Estimates, from a fitted model

Columns: ML-estimated band gap E_g [eV]; ML-estimated Young's modulus [GPa]; ML-estimated mean atomic volume [Å³]; ML-estimated bulk modulus B [GPa]; ML-estimated isotropic shear modulus [GPa]
Mn0.3Eu0.7Se | 2.02, 64, 27.3, 49, 24.9
FeBi0.15Sc1.85S4 | 1.43, 80, 20.7, 78, 30.7
Cs0.2Li1.8B4O7 | 6.93, 82, 9.77, 37, 36.9
HfS0.69Se1.31 | 1.39, 61, 24.0, 37, 25.5
Al25GaO39 | 8.36, 388, 8.71, 240, 148
Mg2Si0.97Ge0.03 | 0.81, 108, 21.4, 55, 47.9
Si1.96Ge0.04Te3 | 1.75, 24.1, 32.0, 17, 9.6
Cs0.85K0.15Cl | 7.91, 22.1, 36.3, 18, 8.7